* Na2In5Te3S3 (space group #4): ML-r2SCAN predicted band gap 1.23 eV
* Bi2Ru2S7 (space group #1), S vacancy diffusion, path: the easiest: ML-r2SCAN on a learned potential's paths migration barrier 1.10 eV
* Ba2InSbO6 (space group Fm-3m): ML-DD-RSH-CAM predicted band gap 3.78 eV
* CsY2CuTeSe3 (space group #63), (131)-oriented surface: ML-r2SCAN surface energy 0.44 J/m2
* SiC (space group #186), H interstitial defect: ML-HSE06 (remark: further charges may be stable) transition level above valence band (+1/0) 2.06 eV
* La4Sc2Ag3Au (space group Pmmn): ML-r2SCAN energy of formation -0.31 eV/atom
* Ca4Al2O7 (space group #14), vacant Al site: ML-r2SCAN with HSE06 band edges (remark: further charges may be stable) transition level above valence band (0/-1) 1.86 eV
* AlVF6 (space group P-4m2): ML-r2SCAN+U shear modulus 57 GPa
* CuZnF4 (space group #12): ML-r2SCAN+U (remark: without LO-TO splitting) top optical phonon 537 cm-1
* Ba4Sc2Cu10Te15 (space group #5): ML-r2SCAN energy of formation -0.82 eV/atom
* Tl3InSe3 (space group #2), As incorporated on the Se sublattice: ML-HSE06 (remark: further charges may be stable) transition level above valence band (+1/0) 0.29 eV
* Mn3Nb4Ga (space group P4/mmm): ML-r2SCAN shear modulus 70 GPa
* Mg2ZnO3 (space group P-3m1): ML-r2SCAN static permittivity 13.1
* HfO2-doped GeO2 glass (8 mol% HfO2): ML-r2SCAN+rVV10 (remark: a learned potential made the glass) density 4.00 g/cm³
* CdS (10-10) [P63mc]/Mg2Ge (111) [Fm-3m] junction: ML-r2SCAN+rVV10 with HSE06 band edges valence offset (film less substrate) -1.90 eV
* CaCd3S4 (space group #215), S on the Cd site, growth conditions most conducive to defect formation: ML-r2SCAN+rVV10 with HSE06 band edges (remark: further charges may be stable) formation energy with Fermi level in mid gap 2.14 eV
* Pb (100)/monolayer arsenene junction: ML-r2SCAN+rVV10 with HSE06 band edges (remark: this method failed a lab check) electron barrier 0.62 eV
* InSiSe3 homobilayer: ML-r2SCAN+rVV10 (remark: this method failed a lab check) work of separation 0.251 J/m²
* Mn4Pd3Pt (space group #139): ML-r2SCAN energy of formation -0.58 eV/atom
* Te85La10Ag5 glass: ML-r2SCAN+rVV10 (remark: a learned potential made the glass) Young's modulus 23.8 GPa
* Zr (space group #166), Ga in dilute solid solution: ML-r2SCAN+rVV10 heat of solution from its element -0.80 eV
* monolayer WSe2 on Sc(0001): ML-r2SCAN+rVV10 with HSE06 band edges (remark: this method failed a lab check) electron barrier 0.69 eV
* CsPbCl5 (space group P21): ML-r2SCAN energy of formation -1.34 eV/atom
* In31MoTe16S32 (space group Cm): ML-HSE06 predicted band gap 1.61 eV